potassium selenide (K2Se) (Fm-3m), absolute temperature 300 K / ML-r2SCAN+rVV10 / isotopically pure lattice thermal conductivity 3.7 W/(m K)
Ti2ScO6 (C2/m), absolute temperature 300 K / ML-r²SCAN / isotopically pure lattice thermal conductivity 5.2 W/(m K)